These calculated values have been blurred a little, so none is exact

crystal	symmetry	case	functional	remark	result
monoclinic HfO2	P21/c	Ca on Hf's site next to interstitial Cu	approximate HSE06	-	binding energy Eb (Ca_Hf′′ + Cu_i′ ⇌ (Ca_Hf–Cu_i)′′′, > 0 is attractive) 0.05 eV
monoclinic zirconia	P21/c	O-site Cl paired with Zr-site Ca (Cl_O–Ca_Zr)	approximate HSE06	-	binding energy Eb (EF = Ev + Eg/2, > 0 is attractive) 0.95 eV
alpha-Al2O3	R-3c	F on O's site next to interstitial O	approximate HSE06	F_O–O_i(0) has rearranged away from the named sites	binding energy Eb (neutral pair from neutral constituents, > 0 is attractive) 4.93 eV
HfZrO4 (HZO)	Pc	Zr-site Y paired with Hf-site Al (Y_Zr–Al_Hf), an ordered alloy	approximate HSE06	the host may rearrange around Al_Hf–Y_Zr(0)	binding energy Eb (neutral pair from neutral constituents, > 0 is attractive) 0.61 eV
4H-silicon carbide	-	interstitial F paired with C-site P (F_i–P_C)	approximate HSE06	-	binding energy Eb (P_C^{•} + F_i′ ⇌ (P_C–F_i)^{×}, > 0 is attractive) 0.94 eV